Properties predicted by machine learning (not first-principles results)

With ML-DFT (r2SCAN), we obtain for Au2Mo4GaSn (R-3m) a mean atomic volume of 17 A^3/atom.